In2CuF8 [C2/m] / ML-DFT-r2SCAN / electronic permittivity: 2.56
Al2GeO6H2 [C2/c] / ML-DFT-r2SCAN / electronic permittivity: 2.91
GdSc3O6 [P212121] / ML-DFT-r2SCAN / electronic permittivity: 4.45
AuLuO3 [P6_3cm] / ML-DFT-HSE06 / electronic permittivity: 4.94
ZrRaS3 [Pnma] / ML-r2SCAN and r2SCAN+rVV10 / electronic permittivity: 7.92
ThCe3K3Se8 [R-3m] / ML-DFT-r2SCAN / electronic permittivity by r2SCAN: 4.74
Ca3CoNb2O9 [P1] / ML-DFT-r2SCAN / electronic permittivity by r2SCAN: 4.90
Be3HgO4 [C2] / ML-DFT-r2SCAN / electronic permittivity by r2SCAN: 4.23
AlLiTeSe [Cc] / ML-r2SCAN and r2SCAN+rVV10 / electronic permittivity: 5.17
NdCsTe2 [Fd-3m] / ML-r2SCAN and r2SCAN+rVV10 / electronic permittivity: 6.09
Pd3As2S6 [R3] / ML-DFT-r2SCAN / electronic permittivity by r2SCAN: 10.6
In5Sc3O12 [P31m] / ML-HSE06+D3 / electronic permittivity: 4.11